Machine-learning estimates, not calculations

Pm-3m NiAl(110) on Cmcm NiB(111); ML-r2SCAN+rVV10; interfacial work of separation 3.44 J m⁻²
α-W (110) grown on orthorhombic Ca2Ge (001); ML-r2SCAN+rVV10 (remark: this method failed a lab check: work of separation); interfacial work of separation 2.18 J m⁻²